Estimates for ideal, clean interfaces

ML-predicted r²SCAN+rVV10 predicts that P63/mmc C(0001) on Pm-3m SrTl(111) has a work of separation of 0.7 J/m².
ML-predicted r²SCAN+rVV10 predicts that tetragonal Hf3Ge2(110) on top of cubic CsAu(110) (remark: this method failed a lab check: work of separation) has a work of separation of 1.8 J/m².
ML-predicted r²SCAN+rVV10 predicts that WC-type ZrTe(10-10) on top of tetragonal CuInS2(101) (remark: this method failed a lab check: work of separation) has a work of separation of 0.3 J/m².
ML-predicted r²SCAN+rVV10 predicts that orthorhombic Rb2S3(010) on top of tetragonal TmOI(001) has a work of separation of 0.3 J/m².
ML-predicted r²SCAN+rVV10 predicts that Pnma SrZrO3(010) on I41/amd BaCu2O2(001) has a work of separation of 2.5 J/m².
ML-predicted r²SCAN+rVV10 predicts that cubic Fe(111) on top of tetragonal Sm2O2Te(101) (remark: this method failed a lab check: work of separation) has a work of separation of 1.8 J/m².
ML-predicted r²SCAN+rVV10 predicts that a film of Cu(001) on ruthenium diboride-type OsB2(110) (remark: this method has passed no lab check, and failed one on pairs that react) has a work of separation of 3.5 J/m².
ML-predicted r²SCAN+rVV10 gives vacancy-ordered double perovskite Cs2ZrCl6(100) on top of rhombohedral LaAlO3(01-12) a work of separation of 0.6 J/m².
ML-predicted r²SCAN+rVV10 gives tetragonal CoSn2(100) on top of L12 VRh3(111) a work of separation of 2.7 J/m².
ML-predicted r²SCAN+rVV10 predicts that orthorhombic NiSi(001) on top of C15 LuIr2(110) has a work of separation of 4.1 J/m².
ML-predicted r²SCAN+rVV10 predicts that Fm-3m Ni(100) on P42/mmc PtS(101) (remark: this method failed a lab check: work of separation) has a work of separation of 2.9 J/m².
ML-predicted r²SCAN+rVV10 gives P63/mmc Ru(0001) on Pm-3m TaIr3(100) a work of separation of 5.9 J/m².
ML-predicted r²SCAN+rVV10 gives P42/mnm CrO2(110) on P63/mmc Sr(10-11) a work of separation of 3.4 J/m².
ML-predicted r²SCAN+rVV10 gives orthorhombic IrSi(011) on top of rhombohedral TlSbTe2(11-20) (remark: this method failed a lab check: work of separation) a work of separation of 1.1 J/m².
ML-predicted r²SCAN+rVV10 predicts that a film of Li(110) on TiO2(001) (brookite type) (remark: this method failed a lab check: a work of adhesion's change between two substrates) has a work of separation of 2.1 J/m².
ML-predicted r²SCAN+rVV10 predicts that orthorhombic Zr3AlN(001) on top of orthorhombic FeAl3Si2(100) has a work of separation of 2.8 J/m².